Estimates for ideal, clean interfaces

| Crystal | Method | Remark | Result |
|---|---|---|---|
| hexagonal CdS(11-20) covered by InBi(001) | estimated r²SCAN+rVV10 | this method failed a lab check: work of separation | work of separation (WoS) 0.44 J m-2 |
| Ga4GeO8(20-1) covered by Mg2Ge(111) | estimated r²SCAN+rVV10 | - | work of separation (WoS) 0.99 J m-2 |
| SrMg(110) covered by ZrGe(001) | estimated r²SCAN+rVV10 | - | work of separation (WoS) 1.57 J m-2 |
| LiF(100) covered by VTc(100) | estimated r²SCAN+rVV10 | this method failed a lab check: work of separation | work of separation (WoS) 0.45 J m-2 |
| Ta2Se(001) covered by ZrW2(100) | estimated r²SCAN+rVV10 | - | work of separation (WoS) 1.91 J m-2 |
| Si(110) covered by LiRhO2(0001) | estimated r²SCAN+rVV10 | - | work of separation (WoS) 0.97 J m-2 |
| film of Ca(111) on β-gallia-structured Ga2O3(100) | estimated r²SCAN+rVV10 | this method failed a lab check: a work of adhesion's change between two substrates | interfacial cleavage energy 1.31 J m-2 |
| CaMg2Sb2(10-11) covered by TaC(100) | estimated r²SCAN+rVV10 | this method failed a lab check: work of separation | work of separation (WoS) 0.81 J m-2 |
| BaAg2(121) covered by monoclinic MoO2(10-1) | estimated r²SCAN+rVV10 | - | work of separation (WoS) 1.35 J m-2 |
| P4/nmm InBi(001) on Pm-3m ZrIr3(111) | estimated r²SCAN+rVV10 | - | work of separation (WoS) 2.54 J m-2 |
| Pnma SrHfO3(010) on Fm-3m SrS(100) | estimated r²SCAN+rVV10 | - | work of separation (WoS) 1.82 J m-2 |
| LaScO3(100) covered by SnO2(100) | estimated r²SCAN+rVV10 | - | work of separation (WoS) 2.35 J m-2 |
| LaRh2(110) covered by Zr5Si3(10-10) | estimated r²SCAN+rVV10 | - | work of separation (WoS) 4.63 J m-2 |
| ThN(100) covered by YIr2(110) | estimated r²SCAN+rVV10 | - | work of separation (WoS) 3.49 J m-2 |
| film of Cu(001) on CaZrO3(001) | estimated r²SCAN+rVV10 | this method failed a lab check: a work of adhesion's change between two substrates | interfacial cleavage energy 1.14 J m-2 |
| Mg(10-10) covered by ErMg(110) | estimated r²SCAN+rVV10 | - | work of separation (WoS) 1.77 J m-2 |
| Ag2BaS2(0001) covered by cubic ZnS(111)A | estimated r²SCAN+rVV10 | - | work of separation (WoS) 0.65 J m-2 |
| Y2C(10-14) covered by BaPd(010) | estimated r²SCAN+rVV10 | - | work of separation (WoS) 0.85 J m-2 |
| NiSi3P4(100) covered by LaNi2(100) | estimated r²SCAN+rVV10 | this method failed a lab check: work of separation | work of separation (WoS) 3.32 J m-2 |
| ScB2(10-11) covered by ErMg(110) | estimated r²SCAN+rVV10 | - | work of separation (WoS) 2.66 J m-2 |
| Fm-3m LuN(100) on P43212 Y2Ge2O7(001) | estimated r²SCAN+rVV10 | - | work of separation (WoS) 1.51 J m-2 |
| PtAl(111) covered by NdB6(111) | estimated r²SCAN+rVV10 | - | work of separation (WoS) 2.47 J m-2 |
| cubic La(110) covered by ZrSi2(021) | estimated r²SCAN+rVV10 | - | work of separation (WoS) 2.72 J m-2 |
| NiSb(0001) covered by Ta(110) | estimated r²SCAN+rVV10 | - | work of separation (WoS) 4.12 J m-2 |
| P42/mnm SnO2(100) on P42/mnm TiO2(101) | estimated r²SCAN+rVV10 | - | work of separation (WoS) 2.11 J m-2 |
| Sr3GaN3(10-11) covered by Ti2GaN(10-10) | estimated r²SCAN+rVV10 | this method failed a lab check: work of separation | work of separation (WoS) 1.35 J m-2 |
| GdTaO4(010) covered by Pr2O2Te(101) | estimated r²SCAN+rVV10 | - | work of separation (WoS) 0.74 J m-2 |
| Pt(100) covered by SrHg(111) | estimated r²SCAN+rVV10 | - | work of separation (WoS) 3.12 J m-2 |
| tetragonal HfO2(001) covered by Ti9Se2(010) | estimated r²SCAN+rVV10 | this method failed a lab check: work of separation | work of separation (WoS) 1.76 J m-2 |
| Cmcm CaTi2O4(001) on Fm-3m CeO2(110) | estimated r²SCAN+rVV10 | this method failed a lab check: work of separation | work of separation (WoS) 2.1 J m-2 |
| LaPt2(111) covered by Co2MnGa(110) | estimated r²SCAN+rVV10 | - | work of separation (WoS) 2.98 J m-2 |
| CaAl4O7(100) covered by Na(110) | estimated r²SCAN+rVV10 | this method failed a lab check: work of separation | work of separation (WoS) 0.71 J m-2 |